Output of a DFT surrogate for known or invented materials (not calculations)

Formula	Theory	Remark	Work of separation [J/m^2]
MgCO3(10−14) with a Sn(100) overlayer	ML-r²SCAN+rVV10	this method failed a lab check	0.33